Estimated by a model fitted to DFT

{"compound": "silicon", "system": "Ca on Si's site next to interstitial Mn", "method": "ML-estimated HSE06", "remark": "shallow levels aren't counted", "thermodynamic charge transition level (+2/+1) from the valence band [eV]": 0.07}